Compound, Symmetry, Case, Method, Energy change on oxygen adsorption using the HSE06 hybrid functional with Grimme's D4 dispersion [eV]
Hf₄WBi₂, I4/mcm, (112) face, an ML model of the study of adsorption in HSE06+D4 (starting from r²SCAN's structures), -3.14